Compound & Method & Remark & Result \\
\hline
glassy scandium aluminum yttrium oxynitride (Sc$_{0.53}$Al$_{0.39}$Y$_{0.08}$O$_{1.327}$N$_{0.115}$) & ML-DFT-r2SCAN & a learned potential made the glass & predicted bandgap with tail states 3.50 eV \\
glassy Si$_{0.43}$Al$_{0.43}$La$_{0.14}$O$_{1.71}$ & ML-DFT-r2SCAN & a learned potential made the glass & predicted bandgap with tail states 4.29 eV \\
glassy Ge$_{0.34}$Te$_{0.29}$Se$_{0.2}$Si$_{0.17}$ & ML-DFT-HSE06 & a learned potential made the glass & predicted gap without tail states 1.58 eV \\
glassy S$_{0.42}$Si$_{0.37}$Sb$_{0.21}$ & ML-DFT-HSE06 & a learned potential made the glass & predicted gap without tail states 2.15 eV \\